Compound & Symmetry & Case & Theory & Remark & Result \\
\hline
Ba1 F2 & Pnma, orthorhombic & tellurium substitutional on fluorine (Te_{F}), in the growth that favours it most & ML-r²SCAN with HSE06 band edges & further charges may be stable & E_f(q = 0, EF = E_VBM) 2.64 eV \\
ZnCl2(110) (Pna21) grown on Tl2O(0001) (R-3m) & - & - & ML-r²SCAN+rVV10 & - & closest atomic contact across the interface 3.06 Å \\
C14H19N3O3 & P-1, triclinic & - & ML-DFT (r2SCAN) & - & Debye temperature θD from the average phonon frequency 2153 K \\
NbTeS2 & P2/m & - & ML-r²SCAN+rVV10 & - & imaginary dielectric function ε2 (interband only) at 5 eV 9.3 \\
Au2 Ba8 Pt1 & C2/m, monoclinic & - & ML-r²SCAN+rVV10 & - & θD 104 K \\
Th18Ta6Ga12Fe4Pt39 & P-6m2 & - & ML-DFT (r2SCAN) & - & vibrational free energy F_vib at T = 200 K -12.6 meV atom⁻¹ \\
ZnGeN2(010) (Pna21) covered by RbBr(110) (Fm-3m) & - & - & ML-r²SCAN+rVV10 with HSE06 band edges & - & CBO (film − the substrate) 0.71 eV \\
Bi2 Mo3 Se6 Y4 & P-3m1, trigonal & - & ML-r²SCAN+rVV10 & - & magnetization 0.008 T \\
Mo1 Pd2 Pt3 & Cmmm, orthorhombic & - & ML-DFT (r2SCAN) & - & reflectivity (550 nm) 70.8 % \\
Cl2 Cs2 F2 Pd1 & Cmmm, orthorhombic & - & ML-r²SCAN+SOC & - & linear spin-splitting coefficient of the conduction band 0.0000 eV Å \\
Co8 Ti2 Y1 Zr8 & I4/mmm, tetragonal & - & ML-DFT (r2SCAN) & - & hyperbolic window width 0.000 eV \\
AuZrNi & I4mm & - & ML-DFT (r2SCAN) & - & average speed of sound 2.45 km/s \\